Rb2SrPbBr6 (P21/c) by ML-r2SCAN+rVV10 => energy separation ΔE to the next valence band 0.000 eV
Na3Y3HfSe8 (R-3m) by ML-r2SCAN+rVV10 => energy separation ΔE to the next valence band 0.001 eV
C8H6IN3O2 (P-1) by ML-r2SCAN+rVV10 => energy separation ΔE to the next valence band 0.065 eV
CsMoSbO6 (Ima2) by ML-r2SCAN => energy separation ΔE to the next valence band 0.013 eV
Fr3AmF8 (I4/mmm) by ML-r2SCAN => energy separation ΔE to the next valence band 0.020 eV
Pr(SH)2Br (P2) by ML-r2SCAN => energy separation ΔE to the next valence band 0.350 eV
CaGe3B6Pb2O18 (I-4) by ML-r2SCAN => energy separation ΔE to the next valence band 0.361 eV
Zr2AlCr2AuS8 (C2) by ML-r2SCAN => energy separation ΔE to the next valence band 0.054 eV